ML-r²SCAN+rVV10 gives t-ZrO2(001) on orthorhombic SrSn(010) (remark: this method failed a lab check) a work of separation per unit area of 0.96 J/m2.
ML-r²SCAN+rVV10 predicts that H-phase Ti2AlN(0001) on rhombohedral Ga3PO7(11-20) (remark: this method failed a lab check) has a work of separation per unit area of 3.86 J/m2.
ML-r²SCAN+rVV10 gives MgCu2-type YPt2(100) on hexagonal Re(10-11) (remark: this method failed a lab check) a work of separation per unit area of 4.12 J/m2.
ML-r²SCAN+rVV10 predicts that face-centered cubic Pd(110) on tetragonal GeO2(110) (remark: this method failed a lab check) has a work of separation per unit area of 1.35 J/m2.